A fitted model's guesses for known or invented materials (not first-principles results).

When RbZn(HPO3)2 (space group #36) (absolute temperature 300 K) is calculated with ML-r2SCAN+U, the isotope-pure lattice thermal conductivity (LTC) is 0.95 W/(m K).
When TiSn4Si3O12 (space group I-42d) is calculated with ML-DFT (r2SCAN), the ε_elec from r2SCAN is 3.97.
We ran ML-hybrid DFT (HSE06) on the Sc(Zn) defect in Zn3BeO4 (space group #31) (remark: further charges may be stable) and found that its charge-state transition level (+1/0) referenced to the VBM is 3.50 eV.
When a fcc Au(111)/spinel Co3O4(100) stack is calculated with ML-r2SCAN+rVV10 with HSE06 band edges (remark: this method failed a lab check), the n-SBH is 1.25 eV.
When CsBO2 (space group #167) is calculated with ML-DFT (r2SCAN), the mh is 7.5 m_0.
When Cs2AgVSe4 (space group #70) is calculated with ML-r2SCAN+rVV10, the effective mass of electrons is 4.5 m_0.
We ran ML-DFT (r2SCAN) on Pd2Ga on Si(001) and found that its specific interface energy γi is 0.45 J/m^2.
We ran ML-r2SCAN+rVV10 on the (10-1) surface plane of C15H12Cl2O2 (space group #2) and found that its ionization potential is 5.34 eV.
When the I(O) defect in CaHf(AsO4)2 (space group #119) is calculated with ML-DD-RSH-CAM (remark: further charges may be stable), the charge-state transition level (+1/0) referenced to the VBM is 4.95 eV.
When melt-quenched amorphous tantalum lanthanum oxide (La/(Ta+La) = 0.28) is calculated with ML-DFT (r2SCAN) (remark: a learned potential made the glass), the static dielectric constant ε0 is 19.8.
When Mg2ScNbO6 (space group #146) is calculated with ML-DFT (r2SCAN), the shear modulus μ is 89 GPa.
We ran ML-r2SCAN with HSE06 band edges on the F(O) defect in Sr3GdBi3O9 (space group #82) (remark: further charges may be stable) and found that its charge-state transition level (+1/0) referenced to the VBM is 2.52 eV.